crystal & space group & method & remark & result \\
\hline
Nb7Al2V3Fe7Rh7 & Imma & ML-r²SCAN & - & hydrostatic bulk modulus 191 GPa \\
ZrRhP & P-62m & ML-r²SCAN & - & Fermi-level DOS including spin-orbit effects 0.379 per eV per atom \\
orthorhombic Pd3Te2(010)/tetragonal Zn3P2(100) & - & ML-r2SCAN+rVV10 with HSE06 band edges & this method failed a lab check & E_F − E_v at the interface 0.33 eV \\
Y4AuZn3 & P4/mmm & ML-r²SCAN & - & real dielectric function ε_1(633 nm) -0.2 \\
Mg5Ru4Nb & P4/mmm & ML-r²SCAN & - & imaginary dielectric function ε_2 (interband only) at 1.5 eV 18.1 \\
Na2TaNbO6 & R-3m & ML-r²SCAN & - & c-axis hole mass m_h,c 3.8 mₑ \\
CuFe(NGa)(CN)5 & I4mm & ML-r²SCAN & - & splitting between the top valence band and the next same-spin band 0.005 eV \\
YCF7 & I4/mcm & ML-r2SCAN+rVV10 & - & volume 12.8 Å³/atom \\
Mg2CoZn16 & R3m & ML-r²SCAN & - & transverse wave speed c_T 2.43 km/s \\
AlCl3 & R-3 & ML-r2SCAN+U+rVV10 shifted to the HSE06 gap & - & 589 nm absorption coefficient due to k-conserving transitions 0.0 per μm \\
La3GeI3 & I4132 & ML-r2SCAN+rVV10 & - & DOS(E_F) 0.441 per eV per atom \\
Sr2CaSn9S12 & P21/c & ML-r2SCAN+rVV10 and r2SCAN & - & α_e 1.04 \\